Estimated by a model fitted to DFT

TmAu (111)/BaSnO3 (110)
functional: estimated r2SCAN+rVV10
remark: this method failed a lab check: work of separation
W_sep: 2.83 J m⁻²

TiRu (100)/BiSe2 (100)
functional: estimated r2SCAN+rVV10
remark: this method failed a lab check: work of separation
W_sep: 3.44 J m⁻²

Nb3Sn (100)/SrMoO4 (001)
functional: estimated r2SCAN+rVV10
remark: this method failed a lab check: work of separation
W_sep: 1.69 J m⁻²

Ta(110) on TaB(101) (CrB structure)
functional: estimated r2SCAN+rVV10
remark: this method has passed no lab check, and failed one on pairs that react
W_sep: 4.84 J m⁻²

P-4m2 AlGaAs2(001) [zincblende (100)] on P4/nmm ThOTe(001)
functional: estimated r2SCAN+rVV10
W_sep: 0.51 J m⁻²

Hf5Ge3 (10-10)/TiIr3 (110)
functional: estimated r2SCAN+rVV10
W_sep: 5.65 J m⁻²

MnAl (001)/Sc2C (0001)
functional: estimated r2SCAN+rVV10
W_sep: 2.85 J m⁻²

P-3m1 ZrS2(0001) on C2/m AlNbO4(20-1)
functional: estimated r2SCAN+rVV10
W_sep: 0.24 J m⁻²

ScB12 (110)/ZnF2 (100)
functional: estimated r2SCAN+rVV10
remark: this method failed a lab check: work of separation
W_sep: 2.06 J m⁻²

Pm-3m HoMg(110) on F-43m AlP(110)
functional: estimated r2SCAN+rVV10
remark: this method failed a lab check: work of separation
W_sep: 2.22 J m⁻²

Nb6C5 (11-1)/V3S (101)
functional: estimated r2SCAN+rVV10
W_sep: 4.19 J m⁻²

RuB2 (001)/Li3P (10-10)
functional: estimated r2SCAN+rVV10
remark: this method failed a lab check: work of separation
W_sep: 2.08 J m⁻²

Mo (110)/LaTaO4 (100)
functional: estimated r2SCAN+rVV10
remark: this method failed a lab check: work of separation
W_sep: 1.28 J m⁻²

Ta2N (0001)/GaGeTe (0001)
functional: estimated r2SCAN+rVV10
remark: this method failed a lab check: work of separation
W_sep: 1.39 J m⁻²

PtSn (10-10)/Nb3S4 (11-20)
functional: estimated r2SCAN+rVV10
W_sep: 0.78 J m⁻²

CuZn(110) on MoN(10−11) (δ-MoN structure)
functional: estimated r2SCAN+rVV10
remark: this method has passed no lab check, and failed one on pairs that react
W_sep: 2.91 J m⁻²

ZrRu (100)/V3Ge (110)
functional: estimated r2SCAN+rVV10
W_sep: 5.46 J m⁻²

Ta2Ni (110)/LaOBr (001)
functional: estimated r2SCAN+rVV10
remark: this method failed a lab check: work of separation
W_sep: 0.91 J m⁻²

Pm-3m YMg(100) on P63/mmc Ru(10-10)
functional: estimated r2SCAN+rVV10
W_sep: 3.81 J m⁻²

Nb4O5 (100)/Rb2O (110)
functional: estimated r2SCAN+rVV10
remark: this method failed a lab check: work of separation
W_sep: 2.9 J m⁻²

interface between Al (111) and VN (110) (rock salt structure)
functional: estimated r2SCAN+rVV10
remark: this method has passed no lab check, and failed one on pairs that react
W_sep: 2.69 J m⁻²

SrPd5 (10-10)/ZnSiO3 (100)
functional: estimated r2SCAN+rVV10
remark: this method failed a lab check: work of separation
W_sep: 2.04 J m⁻²

Im-3m Mo(111) on P63/mmc AuSn(0001)
functional: estimated r2SCAN+rVV10
W_sep: 3.9 J m⁻²

I4/mcm Hf2Ge(101) on Fm-3m PrH2(111)
functional: estimated r2SCAN+rVV10
W_sep: 1.84 J m⁻²

Ca (100)/YbHg (100)
functional: estimated r2SCAN+rVV10
W_sep: 1.69 J m⁻²

Ta2Ni (110)/Ga (001)
functional: estimated r2SCAN+rVV10
W_sep: 3.71 J m⁻²

Pm-3m ErMg(110) on I4/mcm Hf2Ge(112)
functional: estimated r2SCAN+rVV10
W_sep: 2.74 J m⁻²

MgAl2Se4 (0001)/MgF2 (100)
functional: estimated r2SCAN+rVV10
W_sep: 0.18 J m⁻²

P42/mnm MoO2(100) on Fm-3m HfC(100)
functional: estimated r2SCAN+rVV10
W_sep: 1.35 J m⁻²

SrNb4O6 (001)/MnGa (001)
functional: estimated r2SCAN+rVV10
W_sep: 1.69 J m⁻²

CaGe2O5 (100)/hexagonal GaN (11-20)
functional: estimated r2SCAN+rVV10
W_sep: 1.09 J m⁻²

CuAl (11-2)/VTc (110)
functional: estimated r2SCAN+rVV10
W_sep: 4.09 J m⁻²